Approximate values from a learned model for known or invented materials (not calculations):

A silver monovacancy (V_Ag) in cubic silver niobium telluride Ag3NbTe4 (#215) (at the chemical potential limit most favorable to the defect) was studied in ML-r2SCAN+rVV10 with HSE06 band edges (remark: further charges may be stable), where its defect formation energy E^f for a mid-gap Fermi level equals 0.18 eV. monoclinic calcium manganese oxide Ca12Mn3O17 (#4) was studied in ML-r2SCAN+U, where its shear modulus equals 67 GPa.